Estimates from a network trained on simulations for real and hypothetical materials

Task: estimate the ML-r2SCAN meta-GGA result for Ga11La3 (space group Immm, no. 71).
Answer: bare conduction-electron plasma energy Ep 4.03 eV

Q: What does ML-r2SCAN meta-GGA give for NiP2Ti2 (space group P6_3/mmc, no. 194)?
A: The tensile modulus is 205 GPa.

Q: What does ML-r2SCAN meta-GGA give for Ag11O16V4 (space group P-1, no. 2)?
A: The minimum lattice thermal conductivity κ_min is 0.622 W/m·K.

Task: estimate the ML-r2SCAN meta-GGA result for CuH2O12Sr2W4 (space group P-1, no. 2) (at T = 300 K).
Answer: lattice thermal conductivity κL for 100 nm grains 1.99 W/m·K

Task: estimate the ML-r2SCAN meta-GGA result for Br4Cl2Na3Sc (space group C2, no. 5).
Answer: estimated minimum vertical gap between the valence and conduction bands 3.84 eV

Task: estimate the ML-r2SCAN meta-GGA result for MoN2Ti (space group Pmmn, no. 59).
Answer: estimated Eg^SOC 0.00 eV

Task: estimate the ML-r2SCAN meta-GGA result for AgZn8In2 (space group C2/m).
Answer: optical reflectivity R at 650 nm 83.6 %

Q: What does ML-r2SCAN+rVV10 and r2SCAN give for Ge2HfO6 (space group P-3m1, no. 164)?
A: The highest polar LO phonon frequency is 831 1/cm.

Task: estimate the ML-r2SCAN+rVV10 result for amorphous B48Ti42Al10 oxide (remark: a learned potential made the glass).
Answer: mean cation coordination number 4.21

Task: estimate the ML-r2SCAN meta-GGA result for Ir3Mn4Ru (space group I4/mmm, no. 139).
Answer: spin polarization at EF 34 %

Task: estimate the ML-r2SCAN meta-GGA result for Mg2MnNbZnGaNi (space group P3m1).
Answer: interband part of Im ε(ω) at a photon energy of 1.5 eV 28.1

Q: What does ML-r2SCAN+rVV10 give for AsAuTe (space group P2_1/c, no. 14)?
A: The tensile modulus is 43.5 GPa.